Estimated by a model fitted to DFT

wurtzite BeO, first-neighbour pair formed by the Cl_i defect and the O interstitial / estimated HSE06 (remark: shallow levels aren't counted) / position of the +2/+1 level above the VBM: 0.31 eV
hafnon, HfSiO4, substitutional C on the O site and Sn at a site normally held by Hf side by side / ML-estimated HSE06 (remark: shallow levels aren't counted) / transition level above valence band (+2/0): 3.01 eV
monoclinic HfO2 (P21/c), W at a Hf site beside a Ta_Hf substitution / estimated HSE06 (remark: shallow levels aren't counted) / +3/+2 level, VBM-referenced: 2.63 eV
rhombohedral LaAlO3, single Mg atom replacing Al as a nearest neighbour of one P atom in place of a host O atom / ML-estimated HSE06 (remark: shallow levels aren't counted) / transition level for +4/+2 relative to the VBM: 1.69 eV
bixbyite Sc2O3, single N atom replacing O as a nearest neighbour of a single Te atom replacing O / surrogate HSE06 (remark: shallow levels aren't counted) / transition level above valence band (+7/+6): 0.24 eV
wurtzite AlN, Ti on Al's site next to interstitial K / ML-HSE06 (remark: shallow levels aren't counted) / transition level above valence band (+2/+1): 2.86 eV
α-Al2O3, Si_O substitutional defect and Cl occupying one O site on neighbouring sites / estimated HSE06 (remark: shallow levels aren't counted) / transition level above valence band (+7/+5): 1.07 eV
ZnTe (F-43m), vacancy of Zn next to interstitial Mn / ML-predicted HSE06 (remark: shallow levels aren't counted) / transition level above valence band (0/-1): 0.87 eV